Estimates, from a fitted model

Columns: ML-estimated thermal conductivity [W/(m K)]; ML-estimated atomic volume [Å³]; ML-estimated energy of formation [eV atom⁻¹]; ML-estimated melting point [kelvins]; ML-estimated microhardness [gigapascals]
YbMg2O2: 3.38, 13.57, -2.5, 1893, 6.2
cubic MoC0.396Ge0.594 (Fm-3m): 18.1, 13.39, -0.16, 1933, 6.3
Ba2MnAs4GeZn: 1.43, 25.3, -0.75, 1390, 3.73
orthorhombic YbSi (Cmcm): 14.2, 21.5, -0.73, 1687, 4.92
La0.69Bi1.31S3: 0.71, 25.0, -1.0, 1335, 1.66
Cd3Si3BiAsP6: 1.57, 21.6, -0.23, 1142, 4.89
LiAlS2: 10.4, 19.69, -1.5, 1498, 2.79
Ga9AgS14: 2.21, 21.5, -0.9, 1327, 3.73
TmGaSb: 16.0, 23.7, -0.77, 1438, 3.25
Na2GeS3: 1.61, 23.6, -1.0, 928, 1.44
C0.94Ge0.06: 357, 6.75, 0.12, 2083, 68
NdAlSe3: 0.90, 24.3, -1.6, 1391, 3.06
Co2GeS4: 2.74, 16.78, -0.52, 1258, 4.84
ZnGeSb2: 7.4, 28.1, -0.08, 770, 4.04
tetragonal LiY0.97Er0.03F4 (I41/a): 5.4, 11.97, -4.1, 1098, 2.63
LiTbPd6O8: 5.1, 11.61, -1.3, 1620, 7.7
KEr(WO4)2: 2.92, 13.02, -2.7, 1574, 4.44
Nb0.4V0.6C0.96: 33.5, 10.04, -0.63, 3112, 31.3
Na6Cd5Sn4: 0.97, 26.4, -0.21, 724, 1.26
NdNiSb: 6.1, 22.1, -1.0, 1587, 4.00
Sc2Tl2Bi2S7: 0.80, 24.4, -1.0, 1243, 1.33
Ir0.402C0.268Se2: 2.28, 23.4, -0.11, 889, 2.07
Li3ScSb2: 2.66, 19.82, -0.8, 1327, 3.03
Sc2Pb2O7: 2.25, 12.38, -2.3, 1744, 9.8
Ba0.61Sr0.39SnO3: 3.70, 13.64, -2.6, 2043, 10.0
Cd4Cu9P21: 2.60, 17.59, -0.18, 1051, 5.4
Dy2Mo3Se12: 1.30, 25.2, -0.8, 1180, 1.91
CdS0.85O0.15: 4.65, 23.4, -0.8, 1524, 1.51
Bi10Mo3S24: 0.99, 23.8, -0.39, 1022, 1.34
Cs2SrO2: 1.03, 25.4, -1.9, 1152, 1.66
K4Cd2PtO6: 1.28, 16.54, -1.4, 1157, 3.03